# Values estimated by a neural network

ML-DFT-r2SCAN predicts that Au2ThGa [R3m] has a lightness (L*) of 77.2.
ML-DFT-r2SCAN gives trigonal CIn8N3Pb4 [#164] a lightness (L*) of 81.8.